- In0.1875Al0.8125As0.25Sb0.75/In0.125Al0.875As0.4375Sb0.5625 interface grown on InP(001): ML-HSE06 + spin-orbit coupling (remark: this method failed a lab check) conduction band offset of In0.125Al0.875As0.4375Sb0.5625 with respect to In0.1875Al0.8125As0.25Sb0.75 0.0 eV
- InAs0.5P0.5/In0.8125Ga0.1875As0.5625P0.4375 interface grown on InP(110): ML-HSE06 + spin-orbit coupling (remark: this method failed a lab check) conduction band offset of In0.8125Ga0.1875As0.5625P0.4375 with respect to InAs0.5P0.5 0.0 eV
- In0.0625Al0.5Ga0.4375N/Mg0.375Zn0.625O interface grown on AlN(0001): ML-HSE06 + spin-orbit coupling (remark: this method failed a lab check) conduction band offset of Mg0.375Zn0.625O with respect to In0.0625Al0.5Ga0.4375N -0.3 eV
- InAs0.125P0.875/In0.9375Al0.0625As0.5625Sb0.4375 on InP(001): ML-HSE06 + spin-orbit coupling (remark: this method failed a lab check) conduction band offset of In0.9375Al0.0625As0.5625Sb0.4375 with respect to InAs0.125P0.875 -0.1 eV
- In0.5625Al0.1875Ga0.25As/In0.6875Al0.1875Ga0.125As0.8125Sb0.1875 interface grown on GaSb(110): ML-HSE06 + spin-orbit coupling (remark: this method failed a lab check) conduction band offset of In0.6875Al0.1875Ga0.125As0.8125Sb0.1875 with respect to In0.5625Al0.1875Ga0.25As 0.1 eV
- Si0.59375Ge0.40625/Si0.78125Ge0.21875 interface grown on Si(110): ML-HSE06 + spin-orbit coupling (remark: this method failed a lab check) conduction band offset of Si0.78125Ge0.21875 with respect to Si0.59375Ge0.40625 0.0 eV
- CdSe0.0625Te0.9375/CdTe interface grown on CdTe(001): ML-HSE06 + spin-orbit coupling (remark: this method failed a lab check) conduction band offset of CdTe with respect to CdSe0.0625Te0.9375 0.1 eV
- In0.125Al0.125Ga0.75As0.375Sb0.625/Al0.1875Ga0.8125As0.8125Sb0.1875 on In0.375Al0.625As(001): ML-HSE06 + spin-orbit coupling (remark: this method failed a lab check) conduction band offset of Al0.1875Ga0.8125As0.8125Sb0.1875 with respect to In0.125Al0.125Ga0.75As0.375Sb0.625 -0.2 eV